A fitted model's guesses for real and hypothetical materials (not simulated directly).

Within ML-r2SCAN, the Ti5Si3/β-Ga2O3(010) metal-semiconductor junction is found to have an interface energy of -0.39 J/m². the V2AlC/Ga2AsP(110) metal-semiconductor junction was studied in ML-r2SCAN, where its interface energy equals 0.71 J/m². Within ML-r2SCAN, the Dy/4H-SiC(000-1) metal-semiconductor junction is found to have an interface energy of 0.78 J/m². WSi2 on ZnTe(110) was studied in ML-r2SCAN, where its interface energy equals 2.12 J/m². the V3Sn/GaN(10-10) metal-semiconductor junction was studied in ML-r2SCAN, where its interface energy equals 1.31 J/m². Within ML-r2SCAN, the HfSi/GaN(000-1) metal-semiconductor junction is found to have an interface energy of 0.47 J/m². Within ML-r2SCAN, Ti2AlN on GaN(10-10) is found to have an interface energy of -1.51 J/m². Within ML-r2SCAN, the Be/CdSe(10-10) metal-semiconductor junction is found to have an interface energy of 1.43 J/m². PtZn on 6H-SiC(000-1) was studied in ML-r2SCAN, where its interface energy equals 1.25 J/m². the TiNi2Ga/BAs(001) metal-semiconductor junction was studied in ML-r2SCAN, where its interface energy equals 0.88 J/m². Within ML-r2SCAN, the Hf2Ga/In2AsP(001) metal-semiconductor junction is found to have an interface energy of -0.25 J/m². the LaGe/CdSe(10-10) metal-semiconductor junction was studied in ML-r2SCAN, where its interface energy equals -1.38 J/m². Within ML-r2SCAN, the TiSi2/CdS(000-1) metal-semiconductor junction is found to have an interface energy of 0.27 J/m². the Ni2Ge/GaAs(100) metal-semiconductor junction was studied in ML-r2SCAN, where its interface energy equals 1.15 J/m². the ErS/Si(100) metal-semiconductor junction, with segregated H was studied in ML-r2SCAN, where its interface energy equals 0.63 J/m². Within ML-r2SCAN, the Y5Ge3/6H-SiC(0001) metal-semiconductor junction is found to have an interface energy of 1.57 J/m². the TaSi2/4H-SiC(0001) metal-semiconductor junction was studied in ML-r2SCAN, where its interface energy equals 2.58 J/m². Within ML-r2SCAN, the LaSn3/Ge(110) metal-semiconductor junction is found to have an interface energy of 0.33 J/m². Within ML-r2SCAN, the Pt2Ga3/AlGaAs2(001) metal-semiconductor junction is found to have an interface energy of 0.86 J/m². La3In on InAlAs2(001) was studied in ML-r2SCAN, where its interface energy equals -2.08 J/m². Within ML-r2SCAN, Nb6C5 on c-BN(110) is found to have an interface energy of 4.02 J/m². the PdTe2/InGaAs2(110) metal-semiconductor junction was studied in ML-r2SCAN, where its interface energy equals 0.55 J/m². Within ML-r2SCAN, the Lu5Si3/β-Ga2O3(100) metal-semiconductor junction is found to have an interface energy of -4.70 J/m². Within ML-r2SCAN, the HfZn2/AlN(000-1) metal-semiconductor junction is found to have an interface energy of 1.30 J/m².